KGaGeSe4 (Pnnm)
functional: ML-HSE06
predicted band-gap energy: 2.64 eV

monoclinic Sr2ScZrO6 (#12)
functional: ML-HSE06
predicted band-gap energy: 0.00 eV

orthorhombic HfCoPb3S4O4 (#52)
functional: ML-HSE06
predicted band-gap energy: 0.68 eV

monoclinic Mn3Ag4Cl14 (#6)
functional: ML-HSE06
predicted band-gap energy: 0.00 eV

tetragonal Ba2Cu2Mn (#127)
functional: ML-HSE06
predicted band-gap energy: 0.00 eV

PdPtTi4Sn14O40 (P-1)
functional: ML-G0W0 with spin-orbit coupling
predicted band-gap energy: 2.97 eV

SrB2SeO6 (C2/c)
functional: ML-HSE06
predicted band-gap energy: 5.40 eV

tetragonal TiNbV2O9I (#85)
functional: ML-HSE06+D3
predicted band-gap energy: 1.80 eV

Sn(SeO3)2 (P21/c)
functional: ML-HSE06+D3
predicted band-gap energy: 5.16 eV

orthorhombic K3PuSi2O7 (#63)
functional: ML-HSE06
predicted band-gap energy: 2.96 eV

Nb6AlTe (Pm-3)
functional: ML-GW (G₀W₀@HSE06)
predicted band-gap energy: 0.21 eV

Al6TcSi16SeO48 (P1)
functional: ML-G₀W₀@HSE06 with spin-orbit coupling
predicted band-gap energy: 5.13 eV

orthorhombic LaAsS3 (#62)
functional: ML-DD-r²SCANH with spin-orbit coupling
predicted band-gap energy: 1.45 eV

TiRuS3 (P21/c)
functional: ML-HSE06
predicted band-gap energy: 0.73 eV

K2GeTe4 (Pnma)
functional: ML-HSE06
predicted band-gap energy: 1.07 eV

rhombohedral MgZrF6 (magnesium hexafluorozirconate) (#148)
functional: ML-HSE06
predicted band-gap energy: 9.22 eV